Estimated by a model fitted to DFT

compound	symmetry	system	method	remark	result
monoclinic hafnia	P2₁/c, no. 14	vacancy-As pair (V_O–As_Hf)	ML-estimated DFT-HSE06	-	complex binding energy (energy cost of separating the pair) for As_Hf²⁻ + V_O⁰ ⇌ (As_Hf-V_O)²⁻ 2.14 eV
monoclinic zirconium dioxide	-	Ni-La pair (Niᵢ–La_Zr)	surrogate DFT-HSE06	shallow levels aren't counted	ε(+/0) − E_v 2.39 eV
diamond cubic silicon	Fd3̄m, no. 227	K-C pair (Kᵢ–Cᵢ)	ML-DFT-HSE06	-	complex binding energy (energy cost of separating the pair) for neutral defects 1.23 eV
theta-aluminum oxide	-	Sn-Se pair (Sn_Al–Se_O)	ML-estimated DFT-HSE06	shallow levels aren't counted	E_c − ε(2+/+) 5.94 eV
3C-silicon carbide	F4̄3m, no. 216	interstitial Hf (Hfᵢ) diffusion, neutral	ML-predicted DFT-r2SCAN	-	migration barrier 1.69 eV